ML-r2SCAN+D3 predicts that non-crystalline Si12Te15Se73 (remark: a learned potential made the glass) has an energy of formation per atom of -0.1 eV atom⁻¹. ML-r²SCAN gives the Sc-Tc compound ScTc2 [Fd-3m] a ΔE_f of -0.3 eV atom⁻¹. ML-r2SCAN+rVV10 predicts that amorphous Sc39La15Se36S10 (remark: a learned potential made the glass) has a tensile modulus of 66 GPa. ML-r2SCAN, quasi-harmonic to first order predicts that La6IrSb2 (lanthanum iridium antimonide) [P-62m] has a r2SCAN-calculated average linear thermal expansivity at room temperature of 12 ppm/K. ML-r2SCAN and r2SCAN+rVV10 predicts that Bi2CuAlS5 (bismuth copper aluminum sulfide) [Cmc21] has an electronic dielectric constant of 9. ML-r²SCAN gives Ba3ZnF8 (barium zinc fluoride) [I4/mmm] (temperature: 300 K) a lattice thermal conductivity κ_l in the absence of isotopic disorder of 1.5 W/m-K. ML-RPBE gives the (23-1) surface of Co5Ir2Pd8 [P-1] a *CH3 adsorption energy ΔE from RPBE of 0.7 eV. ML-r²SCAN predicts that Ca2Sc4MnO8 (calcium scandium manganese oxide) [P-6m2] has a shear modulus G of 76 GPa.